Output of a DFT surrogate for materials that may not exist:

* PrFeCo4 in P-6m2: ML-r2SCAN mass density 8.10 g/cm³
* C20H14N4 in P4/nmm: ML-r²SCAN+rVV10 mass density 1.45 g/cm³